Surrogate-model predictions

ML-predicted DFT-HSE06 gives the Ga_O–Li_i complex in theta-Al2O3 a binding energy (positive if they attract) (between neutral defects) of 3.82 eV.
ML-DFT-HSE06 gives the Te_S–Be_i complex in 2H-MoS2 a binding energy (positive if they attract) (Te_S(0) + Be_i(+2) → Te_S–Be_i(+2)) of 0.01 eV.
ML-predicted DFT-HSE06 predicts that the F_Se–Hf_W complex in 2H-WSe2 (P63/mmc, hexagonal) has a binding energy (positive if they attract) (between neutral defects) of 2.07 eV.
ML-estimated DFT-HSE06 predicts that the V_Ge–N_i complex in diamond-cubic Ge (Fd-3m, cubic) has a binding energy (positive if they attract) (Fermi level at the conduction band's bottom) of 1.57 eV.